Every entry in this file is a machine-learned estimate of what the listed functional would return, not a calculated or measured result. Some random noise has been added.

With exchange and correlation described by ML-estimated HSE06, the binding energy (positive if they attract) (between neutral defects) for the As<sub>Ge</sub>-F<sub>i</sub> complex in zinc-blende Si<sub>0.5</sub>Ge<sub>0.5</sub> (ordered alloy) is 1.6 eV.
As for an interface between AuZn and Si (110) containing a single In atom replacing Si (remark: an idealized interface), the segregation energy (final minus initial energy as the dopant leaves the semiconductor interior for the best interface site) with ML-estimated r²SCAN comes out at -1.30 eV.
Density functional theory with ML-estimated HSE06 puts the binding energy of the complex (energy released on pairing) for neutral defects for a pair made of a selenium substitutional on sulfur and vanadium in an interstitial position in 2H-tungsten disulfide at about 0.0 eV.
The binding energy (positive if they attract) (between neutral defects) for the Fe–Zr complex (Fe_i–Zr_i) in bixbyite In2O3 (Ia-3, no. 206), according to ML-estimated HSE06, is -0.65 eV.
The short answer is that the ML-estimated r²SCAN relaxed work of separation (cost per unit area of detaching the film, with the impurity on the more favourable face) for Pd (111) on rutile-structured SnO2 (110) with 14.0 atoms/nm² of S where the two meet (remark: not checked against measurements) is 0.4 J m-2.
